{"formula": "triclinic Li2Rb2SiO4", "sg": "No. 2", "xc": "ML-r²SCAN", "Tr(κ_L)/3 of the isotopically pure material at room temperature (BTE, r2SCAN functional) [W/mK]": 1.37}